Estimates for ideal, clean interfaces

Compound & Theory & Interface separation energy [J m-2] \\
\hline
P6/mmm YSi2(11-20) on Fm-3m Cu(110) & ML-predicted r²SCAN+rVV10 & 2.5 \\